Estimated by a model fitted to DFT

Ti migration by the interstitial mechanism in BeO (P63mc) (wurtzite, charge +2) was studied in surrogate DFT-HSE06, where its migration barrier equals 1.48 eV.

La on Y's site next to interstitial Na in cubic Y2O3 (Ia-3) was studied in ML-DFT-HSE06, where its complex binding energy (positive if bound) for neutral defects equals 0.19 eV.

Within ML-predicted DFT-r2SCAN, B migration by the interstitial mechanism in Sc2O3 (Ia-3) (bixbyite, charge -1) is found to have a migration barrier of 1.74 eV.

Within surrogate DFT-HSE06, the (Alᵢ + Ta_Al) complex in alpha-aluminum(III) oxide (R3̄c, No. 167) (remark: shallow levels aren't counted) is found to have a (0/−) thermodynamic transition level above the valence band edge of 7.1 eV.

Al migration by the interstitial mechanism in TiO2 (I41/amd) (anatase, charge +1) was studied in ML-predicted DFT-r2SCAN, where its migration barrier equals 1.41 eV.

Within ML-predicted DFT-HSE06, the (Mo_Zn + In_Zn) complex in ZnO (zinc monoxide) is found to have a complex binding energy (positive if bound) for p-type limit, EF = Ev of -1.38 eV.

The (Ti_C + Ag_C) complex in 4H-carborundum was studied in estimated DFT-HSE06, where its complex binding energy (positive if bound) for neutral defects equals 1.11 eV.

Within ML-DFT-HSE06, a vacancy of W next to interstitial Mn in 2H-WSe2 (P63/mmc) is found to have a complex binding energy (positive if bound) for p-type limit, EF = Ev of 2.07 eV.

The (Mnᵢ + F_O) complex in A-type lanthanum sesquioxide was studied in surrogate DFT-HSE06 (remark: shallow levels aren't counted), where its (5+/4+) thermodynamic transition level above the valence band edge equals 1.34 eV.

Within estimated DFT-HSE06, the (Crᵢ + Sn_Zn) complex in ZnSe (zinc monoselenide) is found to have a complex binding energy (positive if bound) for neutral defects of 0.53 eV.

Interstitial vanadium diffusion in rutile germanium(IV) oxide (singly positive) was studied in ML-DFT-HSE06, where its migration barrier equals 1.15 eV.

Within ML-estimated DFT-HSE06, a vanadium interstitial defect next to a manganese interstitial defect in baddeleyite-type hafnium(IV) oxide (remark: shallow levels aren't counted) is found to have a (2+/+) thermodynamic transition level above the valence band edge of 3.36 eV.

Within estimated DFT-HSE06, the (Siᵢ + Cuᵢ) complex in Si (elemental silicon) is found to have a complex binding energy (positive if bound) for (Cuᵢ–Siᵢ)•• from Cuᵢ• + Siᵢ• of 0.35 eV.

The (Ga_Si + Cd_Si) complex in β-trisilicon tetranitride was studied in estimated DFT-HSE06, where its complex binding energy (positive if bound) for (Cd_Si–Ga_Si)′′ from Cd_Si′ + Ga_Si′ equals -0.42 eV.

Within estimated DFT-HSE06, the (Ga_Sr + Be_Sr) complex in tetragonal strontium titanium trioxide is found to have a complex binding energy (positive if bound) for EF = Ev + Eg/2 of 0.18 eV.

A vanadium interstitial defect next to lithium at the cadmium position in CdTe (cadmium(II) telluride) was studied in surrogate DFT-HSE06, where its complex binding energy (positive if bound) for (Li_Cd–vanadiumᵢ)• from Li_Cd′ + vanadiumᵢ•• equals 0.82 eV.

Within ML-predicted DFT-HSE06, the (Cuᵢ + Sr_Si) complex in alpha-quartz silicon(IV) oxide (remark: shallow levels aren't counted) is found to have a (0/−) thermodynamic transition level above the valence band edge of 2.92 eV.

The (Sc_Ga + Re_Zn) complex in InGaZnO₄ (indium gallium zinc oxide) (P2/m, No. 10) (ordered alloy structure) was studied in surrogate DFT-HSE06, where its complex binding energy (positive if bound) for neutral defects equals 0.12 eV.

The (Mo_Zr + Cl_O) complex in monoclinic zirconium(IV) oxide was studied in surrogate DFT-HSE06, where its complex binding energy (positive if bound) for (Cl_O–Mo_Zr)× from Cl_O• + Mo_Zr′ equals 0.68 eV.

Re on Mo's site next to Ta on Mo's site in 2H-MoS2 (P63/mmc) was studied in ML-estimated DFT-HSE06 (remark: shallow levels aren't counted), where its (0/−) thermodynamic transition level above the valence band edge equals 1.42 eV.

Within ML-predicted DFT-r2SCAN, Snᵢ diffusion in AlAs (aluminium arsenide) (net charge +4) is found to have a migration barrier of 2.29 eV.

Within estimated DFT-HSE06, the (Ga_As + Al_Ga) complex in GaAs (gallium monoarsenide) is found to have a complex binding energy (positive if bound) for (Al_Ga–Ga_As)′ from Al_Ga× + Ga_As′ of 0.1 eV.

Vacancy-assisted diffusion of substitutional arsenic on silver sites in Ag (metallic silver) was studied in estimated DFT-r2SCAN, where its migration barrier equals 0.53 eV.

Within ML-estimated DFT-HSE06, a vanadium interstitial defect next to a copper interstitial defect in bixbyite diindium trioxide (remark: shallow levels aren't counted) is found to have a (5+/4+) thermodynamic transition level below the conduction band edge of 1.92 eV.